Estimated by a model fitted to DFT

Crystal; Symmetry; Case; Method; Remark; Result
zinc-blende GaAs; F-43m; Sn on Ga's site next to Ti on Ga's site; surrogate HSE06; -; complex binding energy (> 0 is attractive) for neutral defects 0.01 eV
α-quartz SiO2; P3221; N on O's site next to interstitial Cr; ML-estimated HSE06; -; complex binding energy (> 0 is attractive) for N_{O}^0 + Cr_{i}^2+ ⇌ (N_{O}-Cr_{i})^2+ 1.18 eV
baddeleyite-type hafnium oxide; -; iron-on-hafnium substitution adjacent to a scandium-on-hafnium substitution (Fe_{Hf}–Sc_{Hf}); estimated HSE06; shallow levels aren't counted; E_CBM - E(-/2-) 4.28 eV
cubic zinc sulfide; -; hafnium-on-zinc substitution adjacent to an antimony-on-zinc substitution (Hf_{Zn}–Sb_{Zn}); surrogate HSE06; -; complex binding energy (> 0 is attractive) for Hf_{Zn}^+ + Sb_{Zn}^- ⇌ (Hf_{Zn}-Sb_{Zn})^0 0.89 eV
bixbyite scandium oxide; -; germanium-on-scandium substitution adjacent to an yttrium-on-scandium substitution (Ge_{Sc}–Y_{Sc}); estimated HSE06; -; complex binding energy (> 0 is attractive) for Ge_{Sc}^3- + Y_{Sc}^0 ⇌ (Ge_{Sc}-Y_{Sc})^3- 0.24 eV
beta-gallium oxide; C2/m; copper-on-gallium substitution adjacent to a scandium-on-gallium substitution (Cu_{Ga}–Sc_{Ga}); estimated HSE06; shallow levels aren't counted; E_CBM - E(-/2-) 1.36 eV
α-alumina; R-3c; tin-on-aluminum substitution adjacent to a zirconium-on-aluminum substitution (Sn_{Al}–Zr_{Al}); estimated HSE06; -; complex binding energy (> 0 is attractive) for neutral defects 2.07 eV
zinc-blende Si0.5Ge0.5; -; selenium-on-germanium substitution adjacent to a tin-on-germanium substitution (Se_{Ge}–Sn_{Ge}), ordered alloy; ML-predicted HSE06; -; complex binding energy (> 0 is attractive) for Se_{Ge}^2+ + Sn_{Ge}^0 ⇌ (Se_{Ge}-Sn_{Ge})^2+ 0.05 eV
carbon (C); Fd-3m; substitutional sodium adjacent to substitutional selenium (Na_{C}–Se_{C}); estimated HSE06; -; complex binding energy (> 0 is attractive) for Na_{C}^0 + Se_{C}^2+ ⇌ (Na_{C}-Se_{C})^2+ 3.57 eV
yttrium oxyfluoride (YOF); R-3m; migration of the chromium interstitial, rhombohedral, singly positive; estimated HSE06; -; migration barrier 1.97 eV
zinc-blende silicon carbide; -; aluminum-on-silicon substitution adjacent to a bismuth-on-silicon substitution (Al_{Si}–Bi_{Si}); ML-HSE06; -; complex binding energy (> 0 is attractive) for neutral defects 2.44 eV
α-calcium fluoride; -; molybdenum-on-calcium substitution adjacent to the oxygen interstitial (Mo_{Ca}–O_{i}); ML-estimated HSE06; -; complex binding energy (> 0 is attractive) for Fermi energy at the conduction band edge -0.68 eV
disilicon dinitride oxide (Si2N2O); Cmc21; cadmium-on-silicon substitution adjacent to an oxygen interstitial (Cd_{Si}–O_{i}); ML-predicted HSE06; shallow levels aren't counted; E(2-/4-) - E_VBM 3.96 eV
zincite (zinc oxide); -; arsenic-on-oxygen substitution adjacent to a nitrogen-on-oxygen substitution (As_{O}–N_{O}); estimated HSE06; -; complex binding energy (> 0 is attractive) for As_{O}^0 + N_{O}^0 ⇌ (As_{O}-N_{O})^0 1 eV
tetragonal strontium titanate; I4/mcm; silicon-on-titanium substitution adjacent to a zirconium-on-strontium substitution (Si_{Ti}–Zr_{Sr}); surrogate HSE06; shallow levels aren't counted; E(+/0) - E_VBM 3.37 eV
germanium dioxide (GeO2); P3121; migration of the hydrogen interstitial, α-quartz, singly negative; ML-r²SCAN; -; migration barrier 0.63 eV
ordered Hf0.5Zr0.5O2; Pc; boron-on-zirconium substitution adjacent to an oxygen vacancy (B_{Zr}–V_{O}), ordered alloy; estimated HSE06; -; complex binding energy (> 0 is attractive) for neutral defects 3.78 eV
diamond cubic silicon; -; hydrogen interstitial adjacent to the sodium interstitial (H_{i}–Na_{i}); surrogate HSE06; -; complex binding energy (> 0 is attractive) for Fermi energy at mid-gap 0.55 eV
zirconia (ZrO2); P42/nmc; migration of the gallium interstitial, tetragonal, triply positive; ML-r²SCAN; -; migration barrier 1.92 eV
magnesium oxide (MgO); Fm-3m; migration of the platinum interstitial, rock-salt, doubly positive; surrogate HSE06; -; migration barrier 1.24 eV
rhombohedral lanthanum aluminate; -; rhenium-on-aluminum substitution adjacent to the nickel interstitial (Re_{Al}–Ni_{i}); estimated HSE06; -; complex binding energy (> 0 is attractive) for Re_{Al}^- + Ni_{i}^0 ⇌ (Re_{Al}-Ni_{i})^- 0.73 eV
tin monoxide (SnO); P4/nmm; migration of the chromium interstitial, tetragonal, singly positive; ML-estimated r²SCAN; -; migration barrier 0.63 eV
h-boron nitride; -; silver-on-boron substitution adjacent to the lithium interstitial (Ag_{B}–Li_{i}); ML-HSE06; -; complex binding energy (> 0 is attractive) for Fermi energy at the conduction band edge 2.59 eV
hafnium silicate (HfSiO4); I41/amd; migration of the manganese interstitial, zircon-type, doubly positive; estimated r²SCAN; -; migration barrier 0.45 eV
ZrSiO4; I41/amd; B on Si's site next to K on Zr's site; surrogate HSE06; -; complex binding energy (> 0 is attractive) for B_{Si}^0 + K_{Zr}^- ⇌ (B_{Si}-K_{Zr})^- 1.54 eV
cubic Y2O3; Ia-3; Si on Y's site next to Sr on Y's site; surrogate HSE06; -; complex binding energy (> 0 is attractive) for Si_{Y}^2+ + Sr_{Y}^- ⇌ (Si_{Y}-Sr_{Y})^+ 0.83 eV
GaP; F-43m; La migration by the interstitial mechanism, zinc-blende, charge +3; ML-predicted r²SCAN; -; migration barrier 1.81 eV
InGaZnO4; P2/m; interstitial Cr next to interstitial O, an ordered alloy; ML-predicted HSE06; -; complex binding energy (> 0 is attractive) for Cr_{i}^0 + O_{i}^0 ⇌ (Cr_{i}-O_{i})^0 1.65 eV
zinc-blende indium phosphide; -; carbon-on-indium substitution adjacent to a gallium-on-phosphorus substitution (C_{In}–Ga_{P}); ML-predicted HSE06; -; complex binding energy (> 0 is attractive) for C_{In}^+ + Ga_{P}^2+ ⇌ (C_{In}-Ga_{P})^3+ 1.26 eV
w-aluminum nitride; -; potassium-on-aluminum substitution adjacent to a magnesium-on-aluminum substitution (K_{Al}–Mg_{Al}); ML-HSE06; shallow levels aren't counted; E(2+/+) - E_VBM 0.09 eV
zinc-blende ZnSe; F-43m; zinc vacancy adjacent to the potassium interstitial (V_{Zn}–K_{i}); ML-HSE06; -; complex binding energy (> 0 is attractive) for V_{Zn}^0 + K_{i}^+ ⇌ (V_{Zn}-K_{i})^+ 0.58 eV
titanium dioxide (TiO2); I41/amd; migration of the cobalt interstitial, anatase, doubly positive; estimated r²SCAN; -; migration barrier 0.71 eV